Estimates for ideal, clean interfaces

body-centered cubic Mo(111) on a hexagonal Ti(10-11) substrate
functional: ML-estimated r2SCAN+rVV10
work of separation: 5.28 J/m²

cubic ZrIr$_{3}$(111) on a cubic RbAu(110) substrate
functional: ML-estimated r2SCAN+rVV10
remark: this method failed a lab check: work of separation
work of separation: 1.58 J/m²

hexagonal Hf(10-10) on a fcc Cu(110) substrate
functional: ML-estimated r2SCAN+rVV10
work of separation: 3.61 J/m²

R-3m BaGeF6(10-10) on Fm-3m Rb2TeCl6(100)
functional: ML-estimated r2SCAN+rVV10
work of separation: 0.44 J/m²

cubic Ti$_{2}$C(100) on a cubic VH$_{2}$(110) substrate
functional: ML-estimated r2SCAN+rVV10
work of separation: 3.77 J/m²

B3 BeTe(100) on an orthorhombic LaScO$_{3}$(100) substrate
functional: ML-estimated r2SCAN+rVV10
work of separation: 1.59 J/m²

Pm-3m CsPbCl3(110) on I-42m Cu2ZnGeSe4(001)
functional: ML-estimated r2SCAN+rVV10
work of separation: 0.3 J/m²

Fm-3m PbS(100) on I4/mcm KInTe2(110)
functional: ML-estimated r2SCAN+rVV10
work of separation: 0.44 J/m²

orthorhombic RuP$_{2}$(010) on a monoclinic BiO$_{2}$(100) substrate
functional: ML-estimated r2SCAN+rVV10
work of separation: 1.62 J/m²

hexagonal Zn(10-10) on an α-Al(100) substrate
functional: ML-estimated r2SCAN+rVV10
work of separation: 1.59 J/m²

antifluorite Na$_{2}$O(111) on a rhombohedral KDyS$_{2}$(0001) substrate
functional: ML-estimated r2SCAN+rVV10
work of separation: 0.6 J/m²

cubic ScPt(110) on a tetragonal TaP(103) substrate
functional: ML-estimated r2SCAN+rVV10
work of separation: 2.42 J/m²

TaN(11-20) (P-6m2) on a cubic Nb$_{3}$Sn(111) substrate
functional: ML-estimated r2SCAN+rVV10
work of separation: 3.71 J/m²

fcc Cu(111) on a ζ-Fe2N-type W$_{2}$C(111) substrate
functional: ML-estimated r2SCAN+rVV10
work of separation: 3.65 J/m²

P-31c Ti3O(0001) on Pm-3m Ti3InN(111)
functional: ML-estimated r2SCAN+rVV10
work of separation: 4.88 J/m²

tetragonal ZrAl$_{3}$(001) on a perovskite Ti$_{3}$AlN(110) substrate
functional: ML-estimated r2SCAN+rVV10
work of separation: 3.27 J/m²

cubic MgPd(100) on a hexagonal Sr(0001) substrate
functional: ML-estimated r2SCAN+rVV10
work of separation: 2.35 J/m²

Fm-3m ScSb(100) on R-3m Ba3V2O8(0001)
functional: ML-estimated r2SCAN+rVV10
remark: this method failed a lab check: work of separation
work of separation: 0.3 J/m²

cubic YIr$_{2}$(100) on a hexagonal Ti$_{2}$InN(0001) substrate
functional: ML-estimated r2SCAN+rVV10
work of separation: 4.72 J/m²

hexagonal Ru(10-11) on a cubic SrHg(110) substrate
functional: ML-estimated r2SCAN+rVV10
work of separation: 2.6 J/m²

tetragonal Si$_{3}$Ge(112) [diamond structure (110)] on a tetragonal CsAgO(110) substrate
functional: ML-estimated r2SCAN+rVV10
work of separation: 0.67 J/m²

tetragonal Mo$_{2}$N(101) on a hexagonal Ru(0001) substrate
functional: ML-estimated r2SCAN+rVV10
work of separation: 5.1 J/m²

TiAl(101)/V-ended V$_{3}$Si(111)
functional: ML-estimated r2SCAN+rVV10
remark: this method has passed no lab check, and failed one on pairs that react
work of separation: 3.7 J/m²

Cu(111)/Hf-ended SrHfO$_{3}$(101)
functional: ML-estimated r2SCAN+rVV10
remark: this method failed a lab check: a work of adhesion's change between two substrates
work of separation: 1.26 J/m²

hexagonal V$_{2}$AlC(0001) on a cubic CuI(100) substrate
functional: ML-estimated r2SCAN+rVV10
remark: this method failed a lab check: work of separation
work of separation: 2.06 J/m²

tetragonal Ta$_{2}$Si(101) on a tetragonal Cu$_{2}$ZnGeSe$_{4}$(101) substrate
functional: ML-estimated r2SCAN+rVV10
remark: this method failed a lab check: work of separation
work of separation: 2.43 J/m²

fcc Cu(100) on an orthorhombic Sr$_{2}$SnS$_{4}$(100) substrate
functional: ML-estimated r2SCAN+rVV10
remark: this method failed a lab check: work of separation
work of separation: 0.98 J/m²

orthorhombic perovskite KNbO$_{3}$(010) on a cubic Cu$_{3}$NbS$_{4}$(110) substrate
functional: ML-estimated r2SCAN+rVV10
work of separation: 1.05 J/m²

cubic ScAl$_{3}$(110) on a tetragonal Mo$_{2}$N(001) substrate
functional: ML-estimated r2SCAN+rVV10
work of separation: 3.33 J/m²

P42/mnm IrO2(110) on P-6m2 GaSe(0001)
functional: ML-estimated r2SCAN+rVV10
remark: this method failed a lab check: work of separation
work of separation: 0.47 J/m²

CsCl-type HoRh(110) on a tetragonal Zr$_{2}$Si(211) substrate
functional: ML-estimated r2SCAN+rVV10
work of separation: 3.04 J/m²

Fd-3m ZrMo2(111) on C2/c Ta2O5(100)
functional: ML-estimated r2SCAN+rVV10
remark: this method failed a lab check: work of separation
work of separation: 2.55 J/m²